Estimates, from a fitted model

For each compound: ML-estimated thermal conductivity [W/(m K)]; ML-estimated Debye characteristic temperature [kelvins]; ML-estimated formation enthalpy [eV/atom]; ML-estimated melting point [K]
La0.001Cu0.24F2.76: 2.13 190 -0.52 182
Cu0.75Ag0.2InTe1.8S0.2: 1.27 188 -0.34 1016
Na0.85K0.15YbO2: 3.76 402 -3.04 2090
Al5InN6: 15.6 755 -1.36 2324
Sm2.93Pb0.07Cr5O12: 3.86 537 -2.95 2418
ErZnSbO (P4/nmm): 2.20 235 -1.79 1674
Cd0.4Mn0.6Te: 1.63 166 -0.48 1227
Tl2Rh (Fddd): 16.3 167 -0.07 890